# Learned estimates of DFT results (not simulated directly)

According to ML-r2SCAN+rVV10, a-Si0.89La0.11O0.7N0.83 (remark: a learned potential made the glass) has a formation energy of -1.96 eV per atom.
According to ML-r2SCAN+rVV10, a-Al2O3-B2O3-BaO-SiO2 (molar ratio 27.5:25.2:32.1:15.3) (remark: a learned potential made the glass) has a mass per unit volume of 3.31 g/cm³.
At the ML-r2SCAN+rVV10 with HSE06 band edges level, a KN3(100)/MgF2(101) junction shows a valence band discontinuity ΔEv (positive if higher in KN3) of 3.51 eV.
According to ML-r2SCAN+rVV10 with HSE06 band edges, the interface between TiN(001) and HfO2(001) (baddeleyite structure) has an Ec − EF at the interface of 1.23 eV.
According to ML-r2SCAN+rVV10, SnMo7I3O9 (#127) has a modulus of rigidity (G) of 32.1 GPa.
According to ML-r2SCAN+U, MnFe9PdS2O19 (P-4m2) has a mh* of 5.6 m_0.
At the ML-r2SCAN+rVV10 with HSE06 band edges level, Fm-3m ThO2(110) on Fm-3m HfO2(110) shows a valence band discontinuity ΔEv (positive if higher in ThO2) of -0.62 eV.
At the ML-r2SCAN+D3 level, a-Se53Ga32Ge15 (remark: a learned potential made the glass) shows a formation energy of -0.44 eV per atom.